Estimates, from a fitted model

# ML-estimated bulk modulus K [gigapascals]; ML-estimated characteristic Debye temperature [K]; ML-estimated volume per atom [Å³]
Dy0.2Sc0.8Al2 | 93, 511, 18.45
FeAl2Si2O8 | 107, 571, 13.00
Al(FeSi)2 | 161, 649, 12.37
GeTe0.99S0.01 | 36.3, 212, 27.2
Na2Li18Sb17 | 27.8, 230, 22.9
Mn3N4 | 109, 485, 10.73
Sr2Ge6Ir7 | 161, 241, 17.88
ScV2 (Fd-3m, #227) | 107, 275, 17.19
CeCO3 | 102, 401, 12.65
DySi12Ru4 | 173, 545, 14.63
Ca2Bi8PtRh2 | 65, 148, 26.2
InH3Br2O8 | 24.5, 255, 12.94
Sm3Ga3Si2O13 | 149, 489, 12.00
Ni1.88Ge0.12Al20.2 | 85, 465, 16.12
PtCl8O5 | 12.0, 165, 21.9
Fe0.99Zn0.01O2H2 | 50.0, 444, 8.20